Surrogate-model predictions

[ML-predicted r2SCAN+rVV10] Cmcm scandium monogermanide (111)/Fd-3m HfMo2(100) interface: ideal work of separation (W_sep) = 3.5 J/m²
[ML-predicted r2SCAN+rVV10] C2/c LiTa3O8(110)/Pca21 zirconia(110) interface: ideal work of separation (W_sep) = 1.1 J/m²
[ML-predicted r2SCAN+rVV10] Pnma Sr3SiO(001)/Pm-3m strontium zirconate (110) interface: ideal work of separation (W_sep) = 0.7 J/m²
[ML-predicted r2SCAN+rVV10] P-31m ditantalum nitride (11-2-1)/Pm-3m YAg(110) interface: ideal work of separation (W_sep) = 2.7 J/m²